- Ca3Cs2Ga2P8 (space group I41/a, no. 88): ML-r²SCAN universal anisotropy factor A_U 0.211
- CoHf2O6Pd (space group Cmmm, no. 65): ML-r²SCAN+U average elastic wave velocity v_m 3.28 km s⁻¹
- ZnV2O6 (space group P321): ML-r²SCAN maximum local moment m_max 0.65 μ_B
- B-terminated aluminium diboride-type ZrB2(0001) with a Pd(001) overlayer: ML-r²SCAN+rVV10 (remark: this method failed a lab check) Young–Dupré contact angle 0 °